Estimates from a network trained on simulations for real and hypothetical materials (not calculations)

Within ML-r2SCAN, Zn12Bi(111) surface (I4/mmm) is found to have an E_surf of 0.57 J/m2. TaPt8(111) surface (P4/mbm) was studied in ML-r2SCAN+rVV10, where its E_surf equals 2.44 J/m2. YNb3N5(10-3) surface (Cm) was studied in ML-PBEsol, where its E_surf equals 1.37 J/m2. Cs2Ag2ZrTe4(010) surface (C222) was studied in ML-r2SCAN+rVV10, where its E_surf equals 0.33 J/m2. Ca3La13Al7Ag4(121) surface (P4/m) was studied in ML-r2SCAN, where its E_surf equals 0.89 J/m2. The (20-21) surface of Y6IrSb2 (P-62m) was studied in ML-r2SCAN+rVV10, where its E_surf equals 1.13 J/m2. Within ML-r2SCAN, EuScN2(01-12) surface (R-3c) is found to have an E_surf of 1.13 J/m2. The (100) surface of Ca2Ge2Zn (Immm) was studied in ML-r2SCAN, where its E_surf equals 0.87 J/m2. La3Rh8Pt(10-17) surface (R-3m) was studied in ML-r2SCAN, where its E_surf equals 1.71 J/m2. The (112) surface of Ga2Ni3Pd (Pmn21) was studied in ML-r2SCAN, where its E_surf equals 1.63 J/m2. The (10-1) surface of MgZnBr4 (P21/c) was studied in ML-r2SCAN, where its E_surf equals 0.13 J/m2. BaVOF4(001) surface (P1) was studied in ML-r2SCAN+U, where its E_surf equals 0.35 J/m2. The (010) surface of Ba3Mg2CdZn3Sb6 (Cm) was studied in ML-r2SCAN, where its E_surf equals 0.55 J/m2. Within ML-r2SCAN, the (110) surface of Pb3AuO (Imma) is found to have an E_surf of 0.30 J/m2. CoSi3P3(001) surface (Cm) was studied in ML-r2SCAN, where its E_surf equals 1.31 J/m2. Tl24Al7BN32(1-12) surface (P1) was studied in ML-r2SCAN, where its E_surf equals 0.85 J/m2. SrHg2P2(10-11) surface (P-3m1) was studied in ML-r2SCAN, where its E_surf equals 0.38 J/m2. Within ML-r2SCAN, BAg3(211) surface (Pm-3m) is found to have an E_surf of 0.80 J/m2. NaW3Si6(221) surface (P4/mmm) was studied in ML-r2SCAN+rVV10, where its E_surf equals 1.63 J/m2. Ti2Pd3Sn(11-20) surface (P-3m1) was studied in ML-r2SCAN, where its E_surf equals 1.42 J/m2. Within ML-r2SCAN+rVV10, EuSc7Al8Cu18(110) surface (Pmc2_1) is found to have an E_surf of 1.78 J/m2. Sr2Si2Se5(010) surface (Pnma) was studied in ML-r2SCAN+rVV10, where its E_surf equals 0.54 J/m2. YNi6Ge6(10-11) surface (P6/mmm) was studied in ML-r2SCAN, where its E_surf equals 1.19 J/m2. Eu3Sc3Si10Ge(20-21) surface (P6_3/mmc) was studied in ML-r2SCAN, where its E_surf equals 1.02 J/m2.